melt-quenched amorphous Sn–W–Ge–O (15.7 at.% Sn, 7.7 at.% W, 7.4 at.% Ge and 69.2 at.% O) / ML-r2SCAN+rVV10 (remark: a learned potential made the glass) / formation energy relative to the pure elements: -1.8 eV per atom
melt-quenched amorphous Si–Al–Y–Hf–O (13.8 at.% Si, 9.8 at.% Al, 8.7 at.% Y, 4 at.% Hf and 63.6 at.% O) / ML-r2SCAN+rVV10 (remark: a learned potential made the glass) / formation energy relative to the pure elements: -3.3 eV per atom
melt-quenched amorphous Ta–Ti–Ge–Si–O (15.7 at.% Ta, 8.3 at.% Ti, 4 at.% Ge, 2.8 at.% Si and 69.3 at.% O) / ML-r2SCAN+rVV10 (remark: a learned potential made the glass) / formation energy relative to the pure elements: -2.9 eV per atom
melt-quenched amorphous GeSiTeSe (atomic ratio Ge:Si:Te:Se = 21:5:20:54) / ML-r2SCAN+rVV10 (remark: a learned potential made the glass) / formation energy relative to the pure elements: -0.1 eV per atom
melt-quenched amorphous La–Al–O (29.2 at.% La, 10.8 at.% Al and 60 at.% O) / ML-r2SCAN+rVV10 (remark: a learned potential made the glass) / formation energy relative to the pure elements: -3.6 eV per atom
a-BiGa (atomic ratio Bi:Ga = 66:34) / ML-r²SCAN (remark: a learned potential made the glass) / formation energy relative to the pure elements: 0.1 eV per atom
melt-quenched amorphous B–Y–O (20.4 at.% B, 19.6 at.% Y and 60 at.% O) / ML-r2SCAN+rVV10 (remark: a learned potential made the glass) / formation energy relative to the pure elements: -3.3 eV per atom
amorphous Ti33Nb32Co22Hf13 / ML-r²SCAN (remark: a learned potential made the glass) / formation energy relative to the pure elements: 0.0 eV per atom
amorphous Si62Bi28Ti10 oxide / ML-r2SCAN+rVV10 (remark: a learned potential made the glass) / formation energy relative to the pure elements: -2.6 eV per atom
melt-quenched amorphous Sn–Te–Ge–O (18 at.% Sn, 12.3 at.% Te, 3 at.% Ge and 66.7 at.% O) / ML-r2SCAN+rVV10 (remark: a learned potential made the glass) / formation energy relative to the pure elements: -1.5 eV per atom
amorphous In59Te37Se4 / ML-r2SCAN+rVV10 (remark: a learned potential made the glass) / formation energy relative to the pure elements: -0.2 eV per atom
amorphous Nb31As37Te32 / ML-r2SCAN+rVV10 (remark: a learned potential made the glass) / formation energy relative to the pure elements: -0.3 eV per atom
a-ZrCaBP (atomic ratio Zr:Ca:B:P = 60:20:13:7) / ML-r²SCAN (remark: a learned potential made the glass) / formation energy relative to the pure elements: -0.1 eV per atom
melt-quenched amorphous Si–Na–Al–O (26.3 at.% Si, 5.9 at.% Na, 4.8 at.% Al and 62.9 at.% O) / ML-r2SCAN+rVV10 (remark: a learned potential made the glass) / formation energy relative to the pure elements: -2.9 eV per atom
amorphous Hf78N22 oxide / ML-r2SCAN+rVV10 (remark: a learned potential made the glass) / formation energy relative to the pure elements: -3.4 eV per atom
amorphous Si58Ba34Al8 oxynitride with 43% N / ML-r2SCAN+rVV10 (remark: a learned potential made the glass) / formation energy relative to the pure elements: -2.3 eV per atom
amorphous Si57Ca24La19 oxide / ML-r2SCAN+rVV10 (remark: a learned potential made the glass) / formation energy relative to the pure elements: -3.3 eV per atom
melt-quenched amorphous Hf–Al–Si–O (20.5 at.% Hf, 12.4 at.% Al, 2.5 at.% Si and 64.6 at.% O) / ML-r2SCAN+rVV10 (remark: a learned potential made the glass) / formation energy relative to the pure elements: -3.5 eV per atom
melt-quenched amorphous GeSiTeS (atomic ratio Ge:Si:Te:S = 31:30:25:14) / ML-r2SCAN+rVV10 (remark: a learned potential made the glass) / formation energy relative to the pure elements: 0.0 eV per atom
melt-quenched amorphous PTeSe (atomic ratio P:Te:Se = 36:14:50) / ML-r2SCAN+rVV10 (remark: a learned potential made the glass) / formation energy relative to the pure elements: 0.0 eV per atom
amorphous B69La16Ca15 oxide / ML-r2SCAN+rVV10 (remark: a learned potential made the glass) / formation energy relative to the pure elements: -2.9 eV per atom
melt-quenched amorphous La–Al–Zr–O–N (29.6 at.% La, 8.4 at.% Al, 6.2 at.% Zr, 29.1 at.% O and 26.8 at.% N) / ML-r2SCAN+rVV10 (remark: a learned potential made the glass) / formation energy relative to the pure elements: -2.5 eV per atom
amorphous Ta92N8 at 2.456 g/cm³ / ML-r2SCAN+rVV10 (remark: a learned potential made the glass) / formation energy relative to the pure elements: 0.2 eV per atom
melt-quenched amorphous GeSbSe (atomic ratio Ge:Sb:Se = 11:31:58) / ML-r2SCAN+rVV10 (remark: a learned potential made the glass) / formation energy relative to the pure elements: -0.2 eV per atom